C₁₂H₂₆N₂O₁₀ (P1̄) was studied in ML-r2SCAN+rVV10 shifted to the HSE06 gap, where its long-wavelength index of refraction equals 1.57.

YNb₂SbO₉ (C2/c) was studied in ML-r2SCAN shifted to the HSE06 gap, where its refractive-index anisotropy at 589 nm equals 0.08.